Estimates, from a fitted model

ML-estimated fundamental band gap [eV]:
P₀.₀₈V₀.₉₂SbO₄ is 2.3
CdGa₁.₈Fe₀.₂O₄ is 3.3
C0.94Ge0.06 is 4.3
DyPrS3 is 2.2
Tl₂Ni₀.₉₇Fe₀.₀₃C₄O₄ is 2.6
Cu1.92Zn0.98Ge0.18Si0.85S0.06Se3.94 is 1.9
Ca0.98Zn0.02Ga2Se4 [I-4] is 2.9
Ba₀.₆₅Sr₁.₃₅ZnWO₆ is 3.6
Al₂Mo₃S₁₂ is 1.9
CdAs1.66Si0.34 is 1.0
TmYO₃ is 5.9
HgTb1.8Nd0.2Se4 is 1.5
TlSiHgTe4I is 1.2
HZnPS4 is 3.4
AgYSeO is 2.2
Cs1.9Rb0.1O [R-3m] is 1.7
Li₀.₁Na₀.₉AsSe₂ is 1.7
SbH₅ is 5.7
Mg3Ag4Te4S is 1.8
Rb₃V₄H₁₅O₂₁ is 3.3
Ga₄Sr₇Se₁₃ is 2.3
Sn0.22Pb0.78Se is 0.05
Sr5Fe14O26 is 1.8
AlV₄Se₈ is 0.18
Zn₀.₉₄Hg₀.₀₆P₂ is 2.0
Cd₃SbTe₄H is 1.2
Ba₃InO₄Cl is 3.8
Y₀.₉₇Bi₀.₀₃VSe₂O₈ is 2.6
EuBiP₂O₈ [No. 141] is 2.9
Ba₁.₈₁₂H₂.₆₁₈Br₀.₈₅I₀.₁₅ is 3.1
Sr₃BAs₃ is 1.4
LiFeS₂ is 1.2